Estimated by a model fitted to DFT

| compound | symmetry | case | method | migration barrier [eV] |
|---|---|---|---|---|
| TiO2 | P42/mnm | Ga migration by the interstitial mechanism, rutile, charge +1 | ML-r2SCAN | 0.91 |